Neither calculated nor measured, every value below is a machine-learned model's estimate of what the named method would find. Some random noise has been added.

This section concerns a vacancy–Ga defect pair (V_Zr–Ga_Si) in zircon (ZrSiO4), whose binding energy Eb (neutral defects, > 0 is attractive) in estimated DFT-HSE06 is -0.09 eV.
With exchange and correlation described by estimated DFT-HSE06, the binding energy Eb (energy cost of separating the pair) for neutral pair from neutral constituents for a Zr–Ru defect pair (Zr_i–Ru_i) in zincblende SiGe (an ordered alloy) is 1.6 eV.
The short answer is that the estimated DFT-HSE06 complex binding energy for neutral defects (positive if bound) for the sulfur-boron pair (S_Ge–B_Ge) in zinc blende GeSi (F-43m, ordered alloy phase) is about 1.5 eV.
System: Bi on Si's site next to interstitial H in ZrSiO4 (I41/amd); functional: estimated DFT-HSE06; association energy (energy cost of separating the pair) for neutral defects: 1.8 eV.
The relaxed separation work obtained with estimated r²SCAN+rVV10 for Rh (001) in contact with ThO$_2$ (111) across an interface containing 11.1 atoms of hydrogen per square nanometre (remark: this method failed a lab check: a work of adhesion's change between two substrates) is 0.7 J/m^2.
Using estimated DFT-HSE06, we find that the interstitial-to-cluster binding energy for the fluorine interstitial attached to a complex of one vacancy and two Te on adjoining lattice sites in diamond-cubic Ge (remark: all defects neutral) is 1.86 eV.
Our estimated DFT-r2SCAN estimate of the best-site segregation energy (interface minus semiconductor interior) for a single palladium interstitial located at the Si (111)/Bi (arsenic type) boundary (remark: an idealized interface) is -1.2 eV.
For Bi on Si's site next to Cl on Si's site in diamond cubic Si (Fd-3m), we find the estimated DFT-HSE06 E$_{bind}$ (neutral pair from neutral constituents, > 0 is attractive) to be 1.51 eV.
System: the Ta(i)–Zn(Si) pair in zinc blende SiGe (an ordered alloy); functional: estimated DFT-HSE06; binding energy (positive if they attract) (between neutral defects): 2.0 eV.
What does estimated DFT-HSE06 give for the binding energy Eb (neutral pair from neutral constituents, energy cost of separating the pair) of a complex of a Ga-on-Hf substitution and a W-on-Hf substitution in tetragonal hafnium silicate (I41/amd)? 1.95 eV.
